Learned estimates of DFT results for materials that may not exist (not simulated directly):

ML-r2SCAN+rVV10 run on RaC2O2N4·3H2O(100) slab (P21/c, monoclinic) finished: VBM depth below vacuum = 6.14 eV
ML-r²SCAN run on Sr2AgSbO6 (P21/m), (12-1) surface finished: VBM depth below vacuum = 6.21 eV
ML-r²SCAN run on RbTlO2(01-12) slab (R-3m, rhombohedral) finished: VBM depth below vacuum = 4.13 eV
ML-r2SCAN+D4 run on KPH2S2(010) slab (C2/c, monoclinic) finished: VBM depth below vacuum = 5.39 eV
ML-r2SCAN+U run on MgGaCrO4(110) slab (P4122, tetragonal) finished: VBM depth below vacuum = 5.30 eV
ML-r²SCAN run on CuCd2GaS4 (I-42m), (321) surface finished: VBM depth below vacuum = 5.38 eV
ML-r²SCAN run on ZnSb2Se4(100) slab (Pnma, orthorhombic) finished: VBM depth below vacuum = 5.33 eV
ML-r2SCAN+rVV10 run on Zn6TeSeS4(10-2) slab (P21/m, monoclinic) finished: VBM depth below vacuum = 5.94 eV
ML-r²SCAN run on Li2HgSnTe4 (I-4), (001) surface finished: VBM depth below vacuum = 5.54 eV
ML-r²SCAN run on Zn4Ga2TaSbN8 (Pm), (010) surface finished: VBM depth below vacuum = 5.41 eV
ML-r²SCAN run on KRbPbS3 (P-1), (001) surface finished: VBM depth below vacuum = 4.99 eV
ML-r²SCAN run on Tb7CdI12(11-20) slab (R-3, rhombohedral) (remark: 4f levels left out) finished: VBM depth below vacuum = 4.01 eV
ML-r2SCAN+U run on RaSc2O4(101) slab (Pnma, orthorhombic) finished: VBM depth below vacuum = 4.41 eV
ML-r2SCAN+U run on TbAcO3(121) slab (Pnma, orthorhombic) (remark: 4f levels left out) finished: VBM depth below vacuum = 5.46 eV
ML-r2SCAN+rVV10 run on Cs2DySbBr6(111) slab (Fm-3m, cubic) (remark: 4f levels left out) finished: VBM depth below vacuum = 4.91 eV
ML-r2SCAN+rVV10 run on Ba3BiSb (P21/c), (10-2) surface finished: VBM depth below vacuum = 2.83 eV
ML-r2SCAN+rVV10 run on BiGeSe4(010) slab (C2/c, monoclinic) finished: VBM depth below vacuum = 5.68 eV
ML-r²SCAN run on Ba3CdTa2O9 (P63/mmc), (0001) surface finished: VBM depth below vacuum = 4.40 eV
ML-r²SCAN run on Sr2MgAlN3 (P21/c), (010) surface finished: VBM depth below vacuum = 2.60 eV
ML-r²SCAN run on LaGdAl2O6(110) slab (Cmc21, orthorhombic) finished: VBM depth below vacuum = 5.98 eV
ML-r²SCAN run on Tl2HgO2(20-1) slab (C2/m, monoclinic) finished: VBM depth below vacuum = 4.75 eV
ML-r2SCAN+rVV10 run on BeIn2GeN4(101) slab (I-4, tetragonal) finished: VBM depth below vacuum = 5.23 eV
ML-r2SCAN+rVV10 run on Mn2MgSnS4(010) slab (Pmn21, orthorhombic) finished: VBM depth below vacuum = 5.50 eV
ML-r²SCAN run on Ba3FeSbO7(101) slab (P222, orthorhombic) finished: VBM depth below vacuum = 3.68 eV
ML-r²SCAN run on Cd2GeSnSe4(001) slab (P-1, triclinic) finished: VBM depth below vacuum = 5.08 eV
ML-r2SCAN+rVV10 run on CuInAl4Se8(311) slab (C2, monoclinic) finished: VBM depth below vacuum = 5.63 eV
ML-GGA-PBEsol run on RaSiN2(201) slab (Cmce, orthorhombic) finished: VBM depth below vacuum = 2.70 eV
ML-r²SCAN run on Fe5B12N12S5 (P-1), (001) surface finished: VBM depth below vacuum = 4.79 eV
ML-r²SCAN run on Si4B4O7N4H2(201) slab (C2, monoclinic) finished: VBM depth below vacuum = 6.59 eV
ML-r2SCAN+rVV10 run on Hf2Ce4RhBr12 (P-1), (010) surface finished: VBM depth below vacuum = 4.04 eV
ML-r²SCAN run on AgScCl4 (Cmmm), (100) surface finished: VBM depth below vacuum = 6.59 eV
ML-r2SCAN+rVV10 run on Al2TeO4(20-1) slab (C2/m, monoclinic) finished: VBM depth below vacuum = 5.52 eV